At the ML-HSE06 + spin-orbit coupling level, an Al$_{0.75}$Ga$_{0.25}$As$_{0.25}$Sb$_{0.75}$/InAs heterostructure, pseudomorphic on GaSb(001) shows a predicted band gap of Al$_{0.75}$Ga$_{0.25}$As$_{0.25}$Sb$_{0.75}$ of 1.31 eV. At the ML-HSE06 + spin-orbit coupling level, a GaSb$_{0.5625}$As$_{0.4375}$/GaP$_{0.125}$As$_{0.875}$ heterostructure, pseudomorphic on AlP$_{0.5}$Sb$_{0.5}$(110) shows a predicted band gap of GaAs$_{0.4375}$Sb$_{0.5625}$ of 0.71 eV. According to ML-HSE06 + spin-orbit coupling, an In$_{0.1875}$Al$_{0.8125}$As$_{0.25}$Sb$_{0.75}$/Ga$_{0.75}$Al$_{0.25}$Sb heterostructure, pseudomorphic on InAs(001) has a predicted band gap of In$_{0.1875}$Al$_{0.8125}$As$_{0.25}$Sb$_{0.75}$ of 1.45 eV. According to ML-HSE06 + spin-orbit coupling, InAs0.5P0.5/CdS0.75Se0.25 on CdS(001) has a predicted band gap of InAs$_{0.5}$P$_{0.5}$ of 0.85 eV. According to ML-HSE06 + spin-orbit coupling, an In$_{0.3125}$Ga$_{0.6875}$As$_{0.5625}$Sb$_{0.4375}$/GaP heterostructure, pseudomorphic on Al$_{0.625}$Ga$_{0.375}$Sb(001) has a predicted band gap of In$_{0.3125}$Ga$_{0.6875}$As$_{0.5625}$Sb$_{0.4375}$ of 0.216 eV. According to ML-HSE06 + spin-orbit coupling, an InAs/In$_{0.375}$Ga$_{0.625}$As$_{0.5}$Sb$_{0.5}$ heterostructure, pseudomorphic on InP(001) has a predicted band gap of InAs of 0.325 eV. At the ML-HSE06 + spin-orbit coupling level, an In$_{0.625}$Al$_{0.0625}$Ga$_{0.3125}$As/CdSe$_{0.0625}$S$_{0.9375}$ heterostructure, pseudomorphic on In$_{0.375}$Al$_{0.625}$As(001) shows a predicted band gap of In$_{0.625}$Al$_{0.0625}$Ga$_{0.3125}$As of 0.66 eV. According to ML-HSE06 + spin-orbit coupling, a Sn$_{0.09375}$Ge$_{0.90625}$/In$_{0.5}$Al$_{0.5}$As$_{0.5}$Sb$_{0.5}$ heterostructure, pseudomorphic on GaSb(001) has a predicted band gap of Ge$_{0.90625}$Sn$_{0.09375}$ of 0.079 eV. At the ML-HSE06 + spin-orbit coupling level, MgS0.125Te0.875/Zn0.0625Cd0.9375Te on CdTe(001) shows a predicted band gap of MgS$_{0.125}$Te$_{0.875}$ of 2.69 eV. At the ML-HSE06 + spin-orbit coupling level, a GaSb$_{0.875}$As$_{0.125}$/In$_{0.1875}$Al$_{0.8125}$As$_{0.125}$Sb$_{0.875}$ heterostructure, pseudomorphic on In$_{0.9375}$Al$_{0.0625}$As(001) shows a predicted band gap of GaAs$_{0.125}$Sb$_{0.875}$ of 0.520 eV. At the ML-HSE06 + spin-orbit coupling level, a Cd$_{0.5}$Zn$_{0.5}$S/Zn$_{0.0625}$Cd$_{0.375}$Mg$_{0.5625}$S heterostructure, pseudomorphic on ZnSe(001) shows a predicted band gap of Zn$_{0.5}$Cd$_{0.5}$S of 2.56 eV. According to ML-HSE06 + spin-orbit coupling, an InP$_{0.25}$As$_{0.75}$/Al$_{0.4375}$Ga$_{0.5625}$As$_{0.25}$Sb$_{0.75}$ heterostructure, pseudomorphic on GaSb(001) has a predicted band gap of InAs$_{0.75}$P$_{0.25}$ of 0.421 eV. At the ML-HSE06 + spin-orbit coupling level, MgS0.5Te0.5/In0.3125Al0.6875Sb on GaSb(001) shows a predicted band gap of MgS$_{0.5}$Te$_{0.5}$ of 2.91 eV. At the ML-HSE06 + spin-orbit coupling level, In0.375Al0.375Ga0.25As/In0.3125Al0.375Ga0.3125As0.6875Sb0.3125 on GaAs(001) shows a predicted band gap of In$_{0.375}$Al$_{0.375}$Ga$_{0.25}$As of 1.39 eV. According to ML-HSE06 + spin-orbit coupling, a Zn$_{0.875}$Hg$_{0.125}$Se/Cd$_{0.125}$Zn$_{0.875}$Se heterostructure, pseudomorphic on AlAs(001) has a predicted band gap of Hg$_{0.125}$Zn$_{0.875}$Se of 1.87 eV. At the ML-HSE06 + spin-orbit coupling level, an AlP$_{0.375}$As$_{0.625}$/Ga$_{0.5}$Al$_{0.5}$Sb heterostructure, pseudomorphic on InAs(001) shows a predicted band gap of AlAs$_{0.625}$P$_{0.375}$ of 0.96 eV. According to ML-HSE06 + spin-orbit coupling, a Hg$_{0.1875}$Cd$_{0.8125}$Se$_{0.875}$Te$_{0.125}$/Cd$_{0.25}$Zn$_{0.75}$Te heterostructure, pseudomorphic on GaSb(001) has a predicted band gap of Hg$_{0.1875}$Cd$_{0.8125}$Se$_{0.875}$Te$_{0.125}$ of 0.88 eV. According to ML-HSE06 + spin-orbit coupling, an AlSb$_{0.75}$As$_{0.25}$/Zn$_{0.0625}$Mg$_{0.9375}$S$_{0.4375}$Te$_{0.5625}$ heterostructure, pseudomorphic on CdSe(001) has a predicted band gap of AlAs$_{0.25}$Sb$_{0.75}$ of 1.43 eV. At the ML-HSE06 + spin-orbit coupling level, a Ge$_{0.1875}$Si$_{0.8125}$/Ge$_{0.21875}$Si$_{0.78125}$ heterostructure, pseudomorphic on Si(110) shows a predicted band gap of Si$_{0.8125}$Ge$_{0.1875}$ of 0.95 eV. According to ML-HSE06 + spin-orbit coupling, a Zn$_{0.9375}$Mg$_{0.0625}$O/Zn$_{0.75}$Mg$_{0.25}$O heterostructure, pseudomorphic on ZnO(0001) has a predicted band gap of Mg$_{0.0625}$Zn$_{0.9375}$O of 2.61 eV. According to ML-HSE06 + spin-orbit coupling, In0.125Al0.6875Ga0.1875Sb/InAs0.125P0.5625Sb0.3125 on GaSb(001) has a predicted band gap of In$_{0.125}$Al$_{0.6875}$Ga$_{0.1875}$Sb of 1.29 eV. At the ML-HSE06 + spin-orbit coupling level, In0.125Ga0.875As/AlAs0.5625P0.4375 on GaAs(001) shows a predicted band gap of In$_{0.125}$Ga$_{0.875}$As of 1.09 eV. According to ML-HSE06 + spin-orbit coupling, an In$_{0.125}$Ga$_{0.875}$As$_{0.8125}$P$_{0.1875}$/GaSb$_{0.0625}$As$_{0.9375}$ heterostructure, pseudomorphic on Ge(110) has a predicted band gap of In$_{0.125}$Ga$_{0.875}$As$_{0.8125}$P$_{0.1875}$ of 1.31 eV. At the ML-HSE06 + spin-orbit coupling level, GaAs0.6875P0.3125/In0.5Ga0.5P on GaAs(001) shows a predicted band gap of GaAs$_{0.6875}$P$_{0.3125}$ of 1.56 eV. According to ML-HSE06 + spin-orbit coupling, a Mg$_{0.3125}$Hg$_{0.6875}$Se/ZnTe heterostructure, pseudomorphic on ZnS$_{0.5}$Se$_{0.5}$(001) has a predicted band gap of Hg$_{0.6875}$Mg$_{0.3125}$Se of 0.71 eV. According to ML-HSE06 + spin-orbit coupling, In0.9375Ga0.0625As/GaAs0.1875Sb0.8125 on Hg0.3125Mg0.6875Se(110) has a predicted band gap of In$_{0.9375}$Ga$_{0.0625}$As of 0.310 eV. At the ML-HSE06 + spin-orbit coupling level, a GaP$_{0.875}$As$_{0.125}$/In$_{0.25}$Al$_{0.75}$As$_{0.1875}$P$_{0.8125}$ heterostructure, pseudomorphic on GaAs(001) shows a predicted band gap of GaAs$_{0.125}$P$_{0.875}$ of 1.59 eV. According to ML-HSE06 + spin-orbit coupling, an Al$_{0.625}$In$_{0.375}$P/In$_{0.4375}$Ga$_{0.5625}$As$_{0.875}$P$_{0.125}$ heterostructure, pseudomorphic on GaAs(001) has a predicted band gap of In$_{0.375}$Al$_{0.625}$P of 2.14 eV. According to ML-HSE06 + spin-orbit coupling, a MgTe$_{0.5625}$S$_{0.4375}$/InSb$_{0.5}$As$_{0.5}$ heterostructure, pseudomorphic on InAs(001) has a predicted band gap of MgS$_{0.4375}$Te$_{0.5625}$ of 2.84 eV. According to ML-HSE06 + spin-orbit coupling, In0.125Ga0.875As/Si0.125Ge0.875 on GaAs(001) has a predicted band gap of In$_{0.125}$Ga$_{0.875}$As of 1.07 eV. According to ML-HSE06 + spin-orbit coupling, In0.8125Al0.1875As/GaSb on GaSb(001) has a predicted band gap of In$_{0.8125}$Al$_{0.1875}$As of 0.534 eV. At the ML-HSE06 + spin-orbit coupling level, a Ge$_{0.90625}$Si$_{0.09375}$/In$_{0.1875}$Al$_{0.8125}$As$_{0.5}$P$_{0.5}$ heterostructure, pseudomorphic on InP(001) shows a predicted band gap of Si$_{0.09375}$Ge$_{0.90625}$ of 0.349 eV.